Estimates, from a fitted model

# ML-estimated characteristic Debye temperature [kelvins]; ML-estimated enthalpy of formation [eV/atom]; ML-estimated atomic volume Ω [Å³]; ML-estimated bulk modulus B [gigapascals]; ML-estimated thermal conductivity λ [W/(m K)]
cubic Fe0.81Ni0.19 (Fm-3m, #225) is 410, 0.00, 12.0, 140, 69
ZrMgBi is 230, -0.49, 24, 67, 10
ScNb3S6 is 410, -1.53, 18.6, 100, 4.9
EuAg1.86Te1.96S0.04 is 140, -0.86, 28, 41, 0.59
B2FeOs5Sc2 is 380, -0.44, 13.1, 280, 12
Sr2ScCrAsS3 is 290, -1.75, 23, 61, 1.8
monoclinic Pd3Te16Ti4 (C2/m, #12) is 180, -0.53, 26, 38, 6.9
Ta3Sb7 is 300, -0.23, 23, 110, 11
As2MoS is 350, -0.48, 17.8, 100, 8
SrCoSi2O6 is 530, -2.90, 11.8, 110, 3.4
Yb8Te is 130, -0.43, 37, 23, 1.1
YbCo2As2 is 280, -0.70, 15.7, 90, 13
YbSiIr3 is 260, -0.75, 15.4, 230, 10
TmBa2Fe2Se is 160, -0.62, 30, 29, 1.2
SbSe is 190, -0.23, 27, 40, 1.0
cubic Ba6SiIr6 (Fd-3m, #227) is 140, -0.36, 28, 66, 1.0
LaZn6Si6Hg3As15 is 280, -0.28, 22, 71, 1.7
LuSi is 350, -0.86, 19.8, 110, 26
LaS13 is 200, -0.39, 26, 13, 1.2
Rh15Ir2Se15 is 270, -0.37, 17.0, 140, 5.1
NiCaSb is 280, -0.73, 22, 67, 22
rhombohedral O4Re2S8 (R-3, #148) is 190, -0.56, 21, 16, 3.7
CaB2S2 is 510, -1.14, 16.4, 69, 9
LuGa2CCo2 is 340, -0.44, 13.6, 150, 8